These calculated values have been blurred a little, so none is exact.

For the transition level ε(1+/0) measured from the VBM for the (C_O + Li_i) complex in alpha-quartz SiO2 (P3221) (remark: C_O–Li_i(+1) is lower with its parts further apart), the approximate HSE06 hybrid DFT value is about 3.26 eV.
[approximate r2SCAN meta-GGA] The transition level ε(1+/0) measured from the VBM for vanadium (V, which isn't a vacancy) on Si's site next to interstitial F in 4H-SiC (P63mc) is about 0.01 eV.
Our approximate HSE06 hybrid DFT estimate of the pairing energy ((C_O-Ta_Hf)[5−] from C_O[2−] + Ta_Hf[3−], positive = bound) for the (C_O + Ta_Hf) complex in HfZrO4 (Pc, ordered alloy) (remark: some electrons of C_O–Ta_Hf(-5) may be the host's own; some electrons of Ta_Hf(-3) may be the host's own) is -0.26 eV.
For scandium sitting on aluminum or gallium sites where the AlN layer meets the underlying GaN(0001) (incorporated dose: 0.71x10^14 at/cm2), the approximate r2SCAN meta-GGA energy to transfer the dopant from the GaN interior to the interface is about -0.1 eV.
[approximate r2SCAN meta-GGA] The unrelaxed interfacial separation energy per unit area for the HfO2–largely disordered Ti3Ni interface, interfacial oxygen 7 nm⁻² (remark: a learned potential made the glass) is about 3.0 J/m².
